* CsY(SeO3)Cl2 (space group P21/c): ML-r2SCAN+rVV10 transverse sound speed 1.85 km/s
* Na3N (space group P63/mmc): ML-DFT (r2SCAN) transverse sound speed 3.08 km/s
* LiB3H8 (space group P21/m): ML-DFT (r2SCAN) transverse sound speed 2.74 km/s
* CaIr2GaSi (space group P4/nmm): ML-DFT (r2SCAN) transverse sound speed 2.38 km/s
* Ca3Pd2Se3S2 (space group Amm2): ML-r2SCAN+rVV10 transverse sound speed 2.25 km/s
* La3AlCo4Ge6Ru2Pt14 (space group Pc): ML-DFT (r2SCAN) transverse sound speed 2.12 km/s
* Y2MgFeS (space group P4/mmm): ML-DFT (r2SCAN) transverse sound speed 3.03 km/s
* Si3Sn10Pd5 (space group P2): ML-DFT (r2SCAN) transverse sound speed 2.08 km/s
* SrZn2Ga (space group Amm2): ML-DFT (r2SCAN) transverse sound speed 2.24 km/s
* Pd7InP2 (space group C222): ML-DFT (r2SCAN) transverse sound speed 2.12 km/s
* NaNbO3 (space group P-1): ML-DFT (r2SCAN) transverse sound speed 2.64 km/s
* Sr3IrZn3 (space group C2/m): ML-DFT (r2SCAN) transverse sound speed 1.71 km/s
* Y5Ir2O12 (space group C2/m): ML-DFT (r2SCAN) transverse sound speed 3.22 km/s
* NiPt3Ga4 (space group R3): ML-DFT (r2SCAN) transverse sound speed 2.19 km/s
* La2Cu2Zn15 (space group R-3m): ML-DFT (r2SCAN) transverse sound speed 2.50 km/s
* H32Pd3C28N10 (space group P-1): ML-r2SCAN+rVV10 transverse sound speed 1.73 km/s